Learned estimates of DFT results for materials that may not exist

| formula | space group | method | remark | result |
|---|---|---|---|---|
| YH2 on Si(111) | - | ML-r²SCAN with HSE06 band edges | this method failed a lab check | n-SBH 0.22 eV |
| Ba₈MgInRu₈ | #5 | ML-DFT (r2SCAN) | - | compression modulus 31.7 GPa |
| Ga3Al2S6 | I4/mmm | ML-r²SCAN+rVV10 | without LO-TO splitting | highest phonon wavenumber at q = 0 (without LO–TO splitting) 465 cm^-1 |
| Ca₂Au₃(011) surface | #71 | ML-DFT (r2SCAN) | - | surface energy σ 0.77 J/m2 |